Calculated results with some random noise added

zinc-blende InP in F-43m, C at a site normally held by P and Be at a site normally held by In on neighbouring sites by approximate HSE06 => E(-1/-2) − E_VBM 0.75 eV